ML estimates:

an ML model of a dielectric-dependent hybrid with spin–orbit coupling predicts that the β-Al0.5Ga1.5O3/β-Al1.25In0.5Ga0.25O3 interface, (−201) orientation, at the in-plane lattice constant of β-Ga2O3 (remark: this method failed a lab check) has a valence band offset ΔEv (positive if lower in β-Al1.25In0.5Ga0.25O3) of -0.13 eV.
ML-r2SCAN with HSE06 band edges gives TaIr3 on ZnS(110) (remark: this method failed a lab check) a Schottky barrier Φn of 1.32 eV.
ML-r2SCAN+rVV10 predicts that the neutral point defect V_Sn in Sn2SeTe (R3m) (Sn-rich) has an E_f of 0.09 eV.
ML-r2SCAN+rVV10 with HSE06 band edges gives the point defect Zr_Y in Y2Te3 (R-3m) (in the growth regime where the defect forms most readily) (remark: further charges may be stable) a defect formation energy with EF halfway between the VBM and CBM of 0.23 eV.
ML-r2SCAN+rVV10 predicts that NdOCl(001) (P4/nmm) on a SiGe(110) (F-43m) substrate (remark: this method failed a lab check) has an interfacial work of separation of 0.26 J/m2.
an ML model of a learned potential predicts that As17Mn17Te11S55 glass has a density of 3.49 g/cc.
ML-r2SCAN with HSE06's shift gives 70.8HfO2–22.6ZrO2–2.6Al2O3–4.1BaO glass (mol%) (remark: a learned potential made the glass; this method failed a lab check) an estimated optical gap E_opt from Tauc extrapolation of 5.36 eV.
ML-r²SCAN predicts that the (11-20) surface of Mg3Hf3In3B8 (R3m) has a vacuum work function of 3.90 eV.
ML-r²SCAN predicts that the La2AuGe2 (10-11) surface (R-3m) has a vacuum work function of 2.87 eV.
ML-r²SCAN predicts that LiMg2GaS4 (I-42m) (at 300 K) has a κL (isotopically pure) of 14.4 W m-1 K-1.
ML-r²SCAN predicts that the PaB6 (110) surface (Pm-3m) has a vacuum work function of 3.80 eV.
ML-HSE predicts that TiSnSe4 (Cmc21) has an estimated Eg of 0.68 eV.